{"formula": "Cd2BeTe3", "sg": "P4mm, no. 99", "case": "(100) surface plane, from the bulk band edges", "xc": "ML-r2SCAN+rVV10", "IP [eV]": 5.38}
{"formula": "CuZn(110) on ZnO(11−20) (wurtzite structure)", "xc": "ML-r2SCAN+rVV10 with HSE06 band edges", "Schottky barrier height for electrons [eV]": 0.25}
{"formula": "amorphous As8Ge7Se80Te5", "xc": "ML-r2SCAN+rVV10", "remark": "a learned potential made the glass", "density ρ [g/cc]": 4.33}
{"formula": "Ag3NbS4", "sg": "P-43m, no. 215", "case": "S-site F", "xc": "ML-r2SCAN+rVV10 with HSE06 band edges", "remark": "further charges may be stable", "(+/0) CTL above the VBM [eV]": 1.38}
{"formula": "In0.6875Al0.3125As0.75Sb0.25/In0.25Ga0.75As0.3125Sb0.6875 interface, strained to GaSb (001)", "xc": "ML-HSE06+SOC", "remark": "this method failed a lab check", "conduction band offset of In0.25Ga0.75As0.3125Sb0.6875 with respect to In0.6875Al0.3125As0.75Sb0.25 [eV]": 0.06}
{"formula": "CaGa2As2O7", "sg": "Pnma", "xc": "ML-DFT-r2SCAN", "shear modulus G [GPa]": 25.2}
{"formula": "stack with a mixed oxide of dysprosium (75%) and strontium (25%) between amorphous SiO2 and amorphous HfO2", "xc": "ML-DFT-r2SCAN", "remark": "a learned potential made the glass; this method failed a lab check; the HfO2 is largely crystalline", "ΔV_T [V]": -0.622}
{"formula": "La2Mg2TeIrO12", "sg": "P312, no. 149", "xc": "ML-DFT-HSE06", "predicted bandgap [eV]": 1.84}
{"formula": "two-layer GeP2 slab", "xc": "ML-r2SCAN+rVV10", "remark": "this method failed a lab check", "interfacial work of separation [J m⁻²]": 0.301}
{"formula": "SiO2", "sg": "R-3m, no. 166", "case": "(01-18) surface plane", "xc": "ML-RPBE", "adsorption energy of OOH calculated with the RPBE functional [eV]": 4.10}
{"formula": "Ni3SnO5", "sg": "Pca21, no. 29", "xc": "ML-r2SCAN+U", "m_e* [m_e]": 0.33}
{"formula": "I dissolved in Al at 900 K", "xc": "ML-DFT-r2SCAN", "GB segregation free energy [eV]": -1.75}
{"formula": "IrC", "sg": "P213", "xc": "ML-DFT-r2SCAN", "ΔE_f [eV per atom]": 0.26}
{"formula": "PbSn0.25Ti0.75O3/AgNbO3 on NaSbO3(001)", "xc": "an ML model of a dielectric-dependent hybrid+SOC", "remark": "this method failed a lab check", "conduction band offset of AgNbO3 with respect to PbSn0.25Ti0.75O3 [eV]": -0.50}
{"formula": "a-Ga8Si3Te34S55 (at.%)", "xc": "ML-DFT-HSE06", "remark": "a learned potential made the glass", "predicted bandgap energy with band tails omitted [eV]": 1.62}
{"formula": "Cs4K2Sn9F24", "sg": "P21/c, no. 14", "xc": "ML-r2SCAN+rVV10", "bulk modulus K [GPa]": 18.9}